Estimated by a model fitted to DFT

Within ML-estimated HSE06, the Y_Al-Zr_Al complex in α-Al2O3 (remark: shallow levels aren't counted) is found to have a transition level above valence band (-1/-2) of 7.88 eV.
Within surrogate HSE06, the Sn_Ce-Te_O pair in ceria (CeO2) (remark: shallow levels aren't counted) is found to have a +8/+6 ionization level above the VBM of 0.31 eV.
Na on Zr's site next to interstitial H in monoclinic ZrO2 was studied in ML-estimated HSE06 (remark: shallow levels aren't counted), where its +1/0 thermodynamic level (from VBM) equals 0.33 eV.
The Ga_N-Mg_Al pair in wurtzite AlN (P63mc) was studied in surrogate HSE06 (remark: shallow levels aren't counted), where its +4/+3 level relative to the VBM equals 0.3 eV.
Within ML-HSE06, Nb on Hf's site next to Si on Hf's site in ferroelectric orthorhombic HfO2 (remark: shallow levels aren't counted) is found to have a +1/0 level, VBM-referenced of 4.08 eV.
Within surrogate HSE06, Sc on C's site next to interstitial H in C (Fd-3m) (remark: shallow levels aren't counted) is found to have a transition level above valence band (0/-1) of 4.6 eV.
Substitutional N on the B site as a nearest neighbour of S substituting for N in hexagonal BN was studied in surrogate HSE06 (remark: shallow levels aren't counted), where its 0/-1 charge-state transition energy above the VBM equals 4.42 eV.
The nearest-neighbour pair of the Zr-on-Al substitution and the Fe_i defect in rhombohedral LaAlO3 was studied in ML-predicted HSE06 (remark: shallow levels aren't counted), where its transition level above valence band (+5/+4) equals 0.28 eV.
Within ML-predicted HSE06, the Cu interstitial and the F interstitial side by side in α-quartz SiO2 (remark: shallow levels aren't counted) is found to have a +1/0 thermodynamic level (from VBM) of 2.53 eV.
One F atom in an interstitial position next to Hf at a site normally held by Ge in germanium was studied in estimated HSE06 (remark: shallow levels aren't counted), where its location of ε(+1/-1) above the valence band edge equals 0.17 eV.
A complex of N substituting for F and a S_F substitution in CaF2 (Fm-3m) was studied in ML-estimated HSE06 (remark: shallow levels aren't counted), where its location of ε(0/-1) above the valence band edge equals 4.97 eV.
Within ML-hybrid DFT (HSE06), N incorporated on the Te sublattice complexed with an interstitial vanadium atom in zinc-blende ZnTe (remark: shallow levels aren't counted) is found to have a transition level ε(0/1-) measured from the VBM of 2.17 eV.
Within estimated HSE06, a single Sn atom replacing Ge adjacent to Al substituting for Ge in alpha-quartz GeO2 (P3121) (remark: shallow levels aren't counted) is found to have a thermodynamic charge transition level (+1/0) from the valence band of 0.61 eV.
The Sc_Sn-V_O complex in litharge-type SnO was studied in estimated HSE06 (remark: shallow levels aren't counted), where its ε(+1/-1) referenced to the valence band edge equals 0.51 eV.
An interstitial Cl atom next to K at an interstitial site in wurtzite GaN (P63mc) was studied in ML-HSE06 (remark: shallow levels aren't counted), where its +1/0 level, VBM-referenced equals 2.1 eV.
Within ML-HSE06, a single Sn atom replacing Si immediately neighbouring the Mn_C substitutional defect in zinc-blende SiC (remark: shallow levels aren't counted) is found to have a transition level above valence band (+3/+2) of 0.2 eV.
Within ML-HSE06, the W_In substitutional defect with Sn substituting for In as its nearest neighbour in zinc-blende InP (remark: shallow levels aren't counted) is found to have a transition level above valence band (+3/+2) of 0.37 eV.
Within ML-estimated HSE06, interstitial Ga as a nearest neighbour of interstitial Fe in InGaZnO4 (P2/m) (an ordered alloy) (remark: shallow levels aren't counted) is found to have a E(+4/+3) − E_VBM of 1.52 eV.
As substituting for O paired with Hf on the Y site in cubic Y2O3 (Ia-3) was studied in ML-predicted HSE06 (remark: shallow levels aren't counted), where its thermodynamic charge transition level (+6/+4) from the valence band equals 0.82 eV.
Within ML-estimated HSE06, La on Zr's site next to W on Zr's site in zircon (ZrSiO4) (remark: shallow levels aren't counted) is found to have an energy of the +2/+1 transition above the valence band top of 0 eV.
A B_La substitution paired with Zn substituting for La in hexagonal La2O3 was studied in ML-predicted HSE06 (remark: shallow levels aren't counted), where its 0/-1 level relative to the VBM equals 1.06 eV.
Br occupying one N site next to the O_N substitutional defect in β-Si3N4 was studied in ML-estimated HSE06 (remark: shallow levels aren't counted), where its transition level for +1/-1 relative to the VBM equals 3.75 eV.
Within ML-predicted HSE06, a single Cd atom replacing Si as a nearest neighbour of substitutional Mo on the Hf site in hafnon, HfSiO4 (remark: shallow levels aren't counted) is found to have an energy of the +2/+1 transition above the valence band top of 0.51 eV.
A single S atom replacing Si as a nearest neighbour of interstitial C in zinc-blende SiGe (F-43m) (an ordered alloy) was studied in ML-predicted HSE06 (remark: shallow levels aren't counted), where its +1/0 thermodynamic level (from VBM) equals 0.01 eV.
Selenium at an oxygen site beside carbon in place of one nitrogen atom in orthorhombic Si2N2O was studied in ML-HSE06 (remark: shallow levels aren't counted), where its +1/0 thermodynamic level (from VBM) equals 1.49 eV.
Within surrogate HSE06, Al on Mo's site next to Ca on Mo's site in 2H-MoS2 (P63/mmc) (remark: shallow levels aren't counted) is found to have a -2/-3 level, VBM-referenced of 1.12 eV.
Within ML-predicted HSE06, a chromium atom at an interstitial site beside a sulfur atom occupying an oxygen site in HfZrO4 (Pc) (an ordered alloy) (remark: shallow levels aren't counted) is found to have a ε(+8/+7) − E_V of 0.68 eV.
Within ML-HSE06, molybdenum substituting for gallium next to sulfur in place of one oxygen atom in monoclinic Ga2O3 (remark: shallow levels aren't counted) is found to have a transition level above valence band (+1/0) of 3.06 eV.
Within estimated HSE06, a nearest-neighbor pair of Se substituting for O and substitutional S on the O sublattice in bixbyite In2O3 (remark: shallow levels aren't counted) is found to have a +4/+2 charge-state transition energy above the VBM of 0.86 eV.